orthorhombic Cs3KCd2Cl8 [Imm2, orthorhombic] / ML-r2SCAN+rVV10 / CBM effective mass 0.52 m₀
orthorhombic Rb2BeTe2 [Ibam, orthorhombic] / ML-r2SCAN and HSE06 / high-frequency dielectric constant ε∞ 4.22
HfSi on AlN(10-10) / ML-r2SCAN with HSE06 band edges (remark: this method failed a lab check) / Schottky barrier height for electrons 2.48 eV
tetragonal CePd3B (110) [P4mm, tetragonal] / ML-r2SCAN / vacuum work function 3.46 eV